tetragonal Ba10Cd2GaI3O4F16 (P-421m), V(Ga) defect, in the growth that favours it most | ML-r2SCAN with HSE06 band edges (remark: further charges may be stable) | formation energy with Fermi level in mid gap: 2.15 eV
triclinic La3Mo4O16F (P-1), Nb(Mo) defect, in the growth that favours it most | ML-r2SCAN with HSE06 band edges (remark: further charges may be stable) | formation energy with Fermi level in mid gap: 1.76 eV
orthorhombic Ca2Ga2S5 (Pbca), F(S) defect, in the growth that favours it most | ML-r2SCAN with HSE06 band edges (remark: further charges may be stable) | formation energy with Fermi level in mid gap: 1.09 eV
monoclinic BiSb7Te12 (C2/m), Pt(Sb) defect | an ML model of the study of a defect (r2SCAN+rVV10, against HSE06's band edges) (remark: further charges may be stable) | defect's formation energy in mid-gap, under the growth that favours it: 1.09 eV
hexagonal Ca2CuZn2P3 (P63/mmc), La(Ca) defect, in the growth that favours it most | ML-r2SCAN with HSE06 band edges (remark: further charges may be stable) | formation energy with Fermi level in mid gap: 0.73 eV
tetragonal AgMg2AlTe4 (I-42m), Cd(Al) defect | an ML model of the study of a defect (r2SCAN+rVV10, against HSE06's band edges) (remark: further charges may be stable) | defect's formation energy in mid-gap, under the growth that favours it: 0.16 eV
trigonal SrMg2N2 (P-3m1), Mg(i) defect, in the growth that favours it most | ML-r2SCAN with HSE06 band edges (remark: further charges may be stable) | formation energy with Fermi level in mid gap: 2.20 eV
orthorhombic SrHfS3 (Pnma), H(i) defect, in the growth that favours it most | ML-r2SCAN with HSE06 band edges (remark: further charges may be stable) | formation energy with Fermi level in mid gap: 0.89 eV
monoclinic Sb2AsS2 (C2/m), H(i) defect | an ML model of the study of a defect (r2SCAN+rVV10, against HSE06's band edges) (remark: further charges may be stable) | defect's formation energy in mid-gap, under the growth that favours it: 1.27 eV
monoclinic NaAsSe2 (Cc), N(Se) defect, in the growth that favours it most | ML-r2SCAN with HSE06 band edges (remark: further charges may be stable) | formation energy with Fermi level in mid gap: 2.89 eV
monoclinic RbCu2AuS2 (C2/m), Gd(Rb) defect, in the growth that favours it most | ML-r2SCAN+rVV10 with HSE06 band edges (remark: further charges may be stable) | formation energy with Fermi level in mid gap: 3.26 eV
monoclinic IrSbP (P21/c), Se(P) defect, in the growth that favours it most | ML-r2SCAN with HSE06 band edges (remark: further charges may be stable) | formation energy with Fermi level in mid gap: 0.65 eV
monoclinic Mg3ZnTe4 (C2), Te(i) defect, in the growth that favours it most | ML-r2SCAN+rVV10 with HSE06 band edges (remark: further charges may be stable) | formation energy with Fermi level in mid gap: 1.65 eV
YFe3IrAs12 (R-3), Li on Y's site, in the growth that favours it most | ML-r2SCAN with HSE06 band edges (remark: further charges may be stable) | formation energy with Fermi level in mid gap: 0.44 eV
orthorhombic Zn2SnO4 (Cmmm), Al(Zn) defect, in the growth that favours it most | ML-r2SCAN with HSE06 band edges (remark: further charges may be stable) | formation energy with Fermi level in mid gap: -0.84 eV
CdAlAsTe (R3m), Cr on Al's site, in the growth that favours it most | ML-r2SCAN+rVV10 with HSE06 band edges (remark: further charges may be stable) | formation energy with Fermi level in mid gap: 1.29 eV